Neural-network predictions for real and hypothetical materials (not first-principles results).

[ML-r2SCAN meta-GGA] La2AlRhO6 (lanthanum aluminum rhodium oxide) (P2_1/m): predicted minimum direct band gap with spin-orbit coupling = 1.36 eV
[ML-r²SCAN+U] Ni2OF3 (Cm): m*_DOS (electrons) = 10.8 m₀
[ML-r²SCAN shifted to the HSE06 gap] NaH2PSe4 (P-31m): n(0) = 2.27
[ML-r²SCAN+U] La7GdNi8O28 (lanthanum gadolinium nickel oxide) (I4/mmm): F_vib including zero-point energy at 200 K = 51.4 meV per atom
[ML-r2SCAN meta-GGA] Ba2Pd6AuP (barium palladium gold phosphide) (C2/m): average volume per atom = 21.5 Å³ per atom
[ML-r2SCAN meta-GGA] Mn3Rh13 intermetallic (Amm2): C44 = 135.0 GPa
[ML-r2SCAN meta-GGA] CaCrSnPbO8 (P-1): maximum phonon gap width Δω_max = 100 cm^-1
[ML-r²SCAN shifted to the HSE06 gap] NaAuHfO3 (P21/m): optical constant n at 589 nm = 2.21
[ML-r2SCAN meta-GGA] Li2ZnSbH (P21/m): r2SCAN band gap without spin-orbit coupling = 1.36 eV
[ML-r²SCAN+rVV10 shifted to the HSE06 gap] barium perrhenate (P-3m1): optical birefringence at 589 nm = 0.0161
[ML-r²SCAN+rVV10] Cr(110)/Ta3N5(011) interface (remark: this method failed a lab check): angle of contact = 101 deg
[ML-HSE06 + SOC] interface of ZnS0.1875Se0.25Te0.5625 with AlAs, coherently strained to (001)-oriented GaSb: predicted E_g(AlAs) = 1.16 eV